Learned estimates of DFT results for materials that may not exist

ML-DFT-r2SCAN run on K2C3O5N4 in P21/c, neutral N vacancy, N-rich finished: ΔE_f = 0.79 eV
ML-DFT-r2SCAN run on Zr5N6 in P63/mcm, neutral N vacancy, N-rich finished: ΔE_f = 3.25 eV